ML-estimated C_11 of RhGa5La at 300 K: 164 GPa